Machine-learning estimates, not calculations

With ML-HSE06, we obtain for the nearest-neighbour configuration of a single Hf atom replacing Sc and Na occupying one Sc site in bixbyite Sc2O3 a binding energy associated with Hf_Sc(-1) + Na_Sc(-2) → Hf_Sc–Na_Sc(-3) of -0.23 eV. Calculations on a complex of a N_O substitution and S at an O site in antiferrodistortive SrTiO3 with ML-estimated HSE06 yield a binding energy for N_O(+3) + S_O(+2) → N_O–S_O(+5) of 0.87 eV.